These calculated values have been blurred a little, so none is exact

crystal  space group  system  functional  remark  result
3C-carborundum  -  interstitial P diffusion, q = +3  approximate r2SCAN meta-GGA  In r2SCAN a form with the displaced host atom further from the guest, or the host further rearranged, lies up to 0.5 eV below the lowest compact form  3D migration barrier 1.08 eV
fluorite-type cobalt disilicide  -  diffusion of the Ag_Co-V_Co complex  approximate r2SCAN meta-GGA  -  3D migration barrier 2.54 eV
rutile germanium(IV) oxide  -  interstitial Hf diffusion, q = +2  approximate HSE06 hybrid DFT  At the lowest form or the saddle a carrier is only weakly bound, and spreads over much of the supercell  (0 0 1) in-plane migration barrier 3.4 eV
Y2O3  Ia-3  La migration by the vacancy mechanism, bixbyite, on Y's site, paired with a vacancy of Y, charge -3  approximate HSE06 hybrid DFT  -  3D migration barrier 2.95 eV
hcp cobalt metal  -  interstitial O diffusion  approximate r2SCAN meta-GGA  -  (0 0 1) in-plane migration barrier 0.89 eV
garnet Y₃Al₅O₁₂  -  interstitial Ga diffusion, q = +1  approximate HSE06 hybrid DFT  -  3D migration barrier 0.51 eV
zinc-blende gallium monophosphide  -  diffusion of the Y_Ga-V_Ga complex, q = -3  approximate r2SCAN meta-GGA  -  3D migration barrier 2.58 eV
La2O3  P-3m1  Mn migration by the interstitial mechanism, hexagonal, charge +2, unpaired electrons: 5  approximate HSE06 hybrid DFT  The lowest form's or the saddle's largest moves, in the smaller cell and then in HSE06, add up to over 0.8 Å, so HSE06's value is less sure  (0 0 1) in-plane migration barrier 0.39 eV
TiN  Fm-3m  Ta migration by the vacancy mechanism, rock-salt, on Ti's site, paired with a vacancy of Ti  approximate r2SCAN meta-GGA  -  3D migration barrier 4.61 eV
zinc-blende ZnTe  -  diffusion of the Sn_Zn-V_Zn complex, q = 0  approximate r2SCAN meta-GGA  -  3D migration barrier 1.62 eV
wurtzite beryllium monoxide  -  interstitial La diffusion, q = +3  approximate r2SCAN meta-GGA  -  3D migration barrier 2.55 eV
TiO2  I41/amd  B migration by the interstitial mechanism, anatase, charge +3  approximate r2SCAN meta-GGA  -  3D migration barrier 0.73 eV